Machine-learning estimates, not calculations

In(001) on MgSb2O6(100); estimated r2SCAN+rVV10 (remark: this method failed a lab check: work of separation); ideal work of separation (W_sep): 1.24 J/m²
YPt2(111) on Ir(110); estimated r2SCAN+rVV10; ideal work of separation (W_sep): 4.76 J/m²
Sb(01-15) on CrO2(100); estimated r2SCAN+rVV10; ideal work of separation (W_sep): 0.95 J/m²
TiSi(001) on HoMg(100); estimated r2SCAN+rVV10; ideal work of separation (W_sep): 2.67 J/m²
WC(11-20) on CaMgC2O6(21-34); estimated r2SCAN+rVV10 (remark: this method failed a lab check: work of separation); ideal work of separation (W_sep): 1.2 J/m²
Pm-3m CuAu3(100) on I41/amd ThCl4(001); estimated r2SCAN+rVV10 (remark: this method failed a lab check: work of separation); ideal work of separation (W_sep): 0.54 J/m²
P63/mmc Ti2AlN(0001) on P312 SrGeTeO6(11-20); estimated r2SCAN+rVV10 (remark: this method failed a lab check: work of separation); ideal work of separation (W_sep): 5.49 J/m²
Ge(100) on Si(100); estimated r2SCAN+rVV10; ideal work of separation (W_sep): 2.53 J/m²
Os(0001) on Ti3InN(110); estimated r2SCAN+rVV10; ideal work of separation (W_sep): 5.07 J/m²
ZrSi2(021) on Al(111); estimated r2SCAN+rVV10; ideal work of separation (W_sep): 2.04 J/m²
Nb(110) on TlAsS2(001); estimated r2SCAN+rVV10 (remark: this method failed a lab check: work of separation); ideal work of separation (W_sep): 3.29 J/m²
P21/m TaSe3(10-2) on Fm-3m Ag(110); estimated r2SCAN+rVV10; ideal work of separation (W_sep): 1.01 J/m²
YSi(010) on CaPtO3(010); estimated r2SCAN+rVV10 (remark: this method failed a lab check: work of separation); ideal work of separation (W_sep): 4.65 J/m²
Ru5Si3(100) on Zr3AlN(001); estimated r2SCAN+rVV10; ideal work of separation (W_sep): 4.38 J/m²
LaPb3(111) on Bi2Se3(0001); estimated r2SCAN+rVV10 (remark: this method failed a lab check: work of separation); ideal work of separation (W_sep): 0.57 J/m²
Nb2GaC(0001) on SnS2(0001); estimated r2SCAN+rVV10 (remark: this method failed a lab check: work of separation); ideal work of separation (W_sep): 3.78 J/m²
Co2MnGe(110) on Co2FeAl(110); estimated r2SCAN+rVV10; ideal work of separation (W_sep): 5.5 J/m²
Ir(111) on PdSi(111) (MnP structure); estimated r2SCAN+rVV10 (remark: this method has passed no lab check, and failed one on pairs that react); separation work: 3.67 J/m²
ZnGa2O4(100) on KH(100); estimated r2SCAN+rVV10; ideal work of separation (W_sep): 1.29 J/m²
P21/m NbSe3(001) on P63/mmc TiSe(10-10); estimated r2SCAN+rVV10; ideal work of separation (W_sep): 0.88 J/m²
FeRh(100) on Hf(10-11); estimated r2SCAN+rVV10; ideal work of separation (W_sep): 4.33 J/m²
Ru2Si(010) on KCl(100); estimated r2SCAN+rVV10 (remark: this method failed a lab check: work of separation); ideal work of separation (W_sep): 0.49 J/m²
PbSe(110) on ZnCl2(010); estimated r2SCAN+rVV10; ideal work of separation (W_sep): 0.56 J/m²
ScPt3(111) on Ba3As2O8(0001); estimated r2SCAN+rVV10 (remark: this method failed a lab check: work of separation); ideal work of separation (W_sep): 0.99 J/m²